Estimated by a model fitted to DFT

Calculations on a Ta_Al-Mg_Al pair in α-Al₂O₃ with ML-estimated hybrid DFT (HSE06) yield a pairing energy (Fermi level at the valence band maximum, positive means attraction) of 0.04 eV.
With surrogate hybrid DFT (HSE06), we obtain for interstitial Cu next to interstitial Mn in diamond-cubic Ge (space group Fd-3m) a pairing energy (Fermi level at the conduction band minimum, positive means attraction) of 0.48 eV.
Calculations on Nb on La's site next to interstitial K in hexagonal La2O3 (space group P-3m1) with ML-estimated hybrid DFT (HSE06) (remark: shallow levels aren't counted) yield a (3-/-) CTL above the VBM of 5.22 eV.
Calculations on a Hᵢ-As_O pair in tetragonal rutile SnO₂ with surrogate hybrid DFT (HSE06) (remark: shallow levels aren't counted) yield a (+/2+) CTL above the VBM of 1.46 eV.